Estimates for ideal, clean interfaces

Formula  Method  Remark  W_sep [J m-2]
cubic NbN(100)/tetragonal K2MgH4(001) interface  estimated r2SCAN+rVV10  this method failed a lab check: work of separation  0.58
Cd(0001) on Nb2C(0001) (anti-CdI2 structure)  estimated r2SCAN+rVV10  this method has passed no lab check, and failed one on pairs that react  2.91
tetragonal Ta2B(101)/orthorhombic CaNb2O4(010) interface  estimated r2SCAN+rVV10  this method failed a lab check: work of separation  1.13
orthorhombic Cr3C2(100)/cubic ZnS(110) interface  estimated r2SCAN+rVV10  this method failed a lab check: work of separation  2.32
tetragonal LiOH(001)/cubic GaAs(100) interface  estimated r2SCAN+rVV10  -  0.26
P-4m2 CdZnTe2(001) [zincblende (100)] on P-3m1 SnS2(0001)  estimated r2SCAN+rVV10  -  0.23
cubic ZrB12(110)/W(110) (Im-3m) interface  estimated r2SCAN+rVV10  -  5.53
Pm-3m SrZrO3(110) on P4/nmm LaOF(001)  estimated r2SCAN+rVV10  -  1.82